Machine-learning estimates, not calculations

Compound  Functional  Remark  Ideal work of separation (W_sep) [J/m2]
Fm-3m LaMg3(110) on I4/mcm V5Si3(110)  ML-predicted r2SCAN+rVV10  -  2.58
Fm-3m LaH2(111) on F-43m AlP(111)A  ML-predicted r2SCAN+rVV10  this method failed a lab check: work of separation  1.78
film of Ti5Te4(110) on hexagonal CdSe(11-20)  ML-predicted r2SCAN+rVV10  this method failed a lab check: work of separation  0.35
film of BaNbO3(100) on RuSe2(100)  ML-predicted r2SCAN+rVV10  this method failed a lab check: work of separation  1.63
film of Hf2Si(211) on Pd(110)  ML-predicted r2SCAN+rVV10  -  4.68
film of AuSn(10-10) on Ge(111)  ML-predicted r2SCAN+rVV10  this method failed a lab check: work of separation  1.5
film of Zr2Se(010) on cubic ZrO2(111)  ML-predicted r2SCAN+rVV10  this method failed a lab check: work of separation  2.16
film of Hf5Al3N(10-11) on NbPd3(101)  ML-predicted r2SCAN+rVV10  -  4.7
film of Ir(110) on TaS2(0001)  ML-predicted r2SCAN+rVV10  -  2.1
film of W5Si3(100) on ZnO2H2(001)  ML-predicted r2SCAN+rVV10  this method failed a lab check: work of separation  1.51
R-3m Sb(01-15) on Cmcm FeAl6(001)  ML-predicted r2SCAN+rVV10  -  1.31
film of TbZn(110) on BaSnF6(01-12)  ML-predicted r2SCAN+rVV10  this method failed a lab check: work of separation  2.51